AgHg2AlSe4 (space group I-42m), O_Se, in the growth environment that most promotes this defect; ML-r2SCAN with HSE06 band edges (remark: further charges may be stable); formation energy with Fermi level in mid gap: 2.07 eV
Li2AsP (space group P2_1/c), V_Li, in the growth environment that most promotes this defect; ML-r2SCAN with HSE06 band edges (remark: further charges may be stable); formation energy with Fermi level in mid gap: 0.67 eV
Ta9VO25 (space group I-4), C on O's site, in the growth that favours it most; ML-r2SCAN with HSE06 band edges (remark: further charges may be stable); formation energy with Fermi level in mid gap: 2.83 eV
HoIr3O6 (space group C2/m), O_i, in the growth environment that most promotes this defect; ML-r2SCAN with HSE06 band edges (remark: further charges may be stable); formation energy with Fermi level in mid gap: 1.20 eV